| Formula | Space group | System | Theory | Remark | Result |
|---|---|---|---|---|---|
| HgMo2O7(1 1 0) surface | Cmc21, #36 | from the bulk band edges | ML-r2SCAN | - | IP 7.92 eV |
| P-3m1 MgBe2N2(10-11) on Pnma LaYO3(100) | - | - | ML-r²SCAN+rVV10 with HSE06 band edges | - | Ev(MgBe2N2) - Ev(LaYO3) 2.15 eV |
| V2Fe4B4O15 | Cm, #8 | at a temperature of 300 K | ML-r²SCAN+U | - | lattice contribution to thermal conductivity in the isotopically pure limit 7.4 W m-1 K-1 |
| amorphous Ge58Sc27Si15 oxide | - | - | ML-r²SCAN with HSE06's shift | a learned potential made the glass; this method failed a lab check | estimated Tauc optical gap 5.05 eV |
| HgZn4Se5 | I-4 | - | ML-r²SCAN and r²SCAN+rVV10 | - | electronic part of the relative permittivity (εel) 7.18 |
| Ba0.5Sr0.5Sn0.25Ge0.75O3/KNbO3 on PbTiO3(001) | - | - | an ML model of a dielectric-dependent hybrid with spin–orbit coupling | this method failed a lab check | Ev(Ba0.5Sr0.5Sn0.25Ge0.75O3) - Ev(KNbO3) 0.18 eV |
| amorphous Sr39Si36Zr25 oxynitride with 19% N | - | - | ML-r²SCAN with HSE06's shift | a learned potential made the glass; this method failed a lab check | estimated Tauc optical gap 4.25 eV |
| AgLaOS (001)/AgAlS2 (101) junction | - | - | ML-r²SCAN+rVV10 with HSE06 band edges | - | Ev(AgLaOS) - Ev(AgAlS2) 0.83 eV |
| K2Zn3GeAs2P2(1 1 0) surface | Cmm2, #35 | - | ML-r²SCAN+rVV10 | - | E_surf 0.54 J m⁻² |
| LaPt2 (111)/AlInP2 (100) [zincblende (110)] interface | - | - | ML-r²SCAN+rVV10 with HSE06 band edges | this method failed a lab check | φBn 1.05 eV |
| Pd (111)/Bi2Te3 monolayer | - | - | ML-r²SCAN+rVV10 with HSE06 band edges | this method failed a lab check | φBn -0.41 eV |
| ThCl4 (100)/Ge2ON2 (110) junction, lattice match 2 | - | - | ML-r²SCAN+rVV10 with HSE06 band edges | - | Ev(ThCl4) - Ev(Ge2ON2) -0.56 eV |
| GaAs0.4375P0.0625Sb0.5/InAsP (P content 68.75%) heterojunction grown on InP(001) | - | - | ML-HSE06 with spin–orbit coupling | this method failed a lab check | Ec(InAs0.3125P0.6875) - Ec(GaAs0.4375P0.0625Sb0.5) -0.33 eV |
| Mg3RuGeO6(1 0 0) surface | C2, #5 | - | ML-r2SCAN | - | E_surf 1.03 J m⁻² |
| Li5YReBr12 | P-31m, #162 | - | ML-DD-RSH-CAM with spin-orbit coupling | - | estimated band gap 4.12 eV |
| Rb2TlBaBi4O12 | P4/mmm, #123 | - | ML-r²SCAN+rVV10 | - | estimated band gap 0.00 eV |